Estimated by a model fitted to DFT

Fm-3m Li2Te(111) on I41/amd TiO2(112) | estimated r²SCAN+rVV10 | work of separation per unit area: 0.53 J m-2
WC(10-10) covered by WB2(10-12) | estimated r²SCAN+rVV10 | work of separation per unit area: 4.07 J m-2
Al3Sc(111)–Pb-terminated PbTiO3(100) interface | estimated r²SCAN+rVV10 (remark: this method failed a lab check: a work of adhesion's change between two substrates) | interface separation energy: 0.89 J m-2
Mo3B2(100) covered by Mo2GaC(0001) | estimated r²SCAN+rVV10 | work of separation per unit area: 5.43 J m-2
Pd2Si(11-21) covered by Ti2N(210) | estimated r²SCAN+rVV10 | work of separation per unit area: 3.59 J m-2
AlP(100) covered by TmOI(001) | estimated r²SCAN+rVV10 | work of separation per unit area: 0.49 J m-2
GdScO3(001) covered by Ge(110) | estimated r²SCAN+rVV10 | work of separation per unit area: 1.5 J m-2
P63/mmc NiSb(10-11) on R-3m Ba2NF(10-14) | estimated r²SCAN+rVV10 (remark: this method failed a lab check: work of separation) | work of separation per unit area: 1.61 J m-2
Cu2SiS3(010) covered by Lu2Ti2O7(110) | estimated r²SCAN+rVV10 | work of separation per unit area: 1.1 J m-2
P-3m1 SrMg2Bi2(0001) on P-3m1 La2O2Se(0001) | estimated r²SCAN+rVV10 | work of separation per unit area: 0.92 J m-2
CuInS2(110) covered by ScAuSn(110) | estimated r²SCAN+rVV10 | work of separation per unit area: 1.39 J m-2
CsPbCl3(100) covered by YPt3(110) | estimated r²SCAN+rVV10 (remark: this method failed a lab check: work of separation) | work of separation per unit area: 1.35 J m-2
Mo2N(001) covered by Sr(10-11) | estimated r²SCAN+rVV10 | work of separation per unit area: 1.66 J m-2
Fddd TiSi2(001) on P63/mmc PdTe(0001) | estimated r²SCAN+rVV10 | work of separation per unit area: 2.96 J m-2
Nb(110)–ThO2(110) interface | estimated r²SCAN+rVV10 (remark: this method failed a lab check: a work of adhesion's change between two substrates) | interface separation energy: 1.39 J m-2
La(111)–CeO2(111) interface | estimated r²SCAN+rVV10 (remark: this method failed a lab check: a work of adhesion's change between two substrates) | interface separation energy: 2.55 J m-2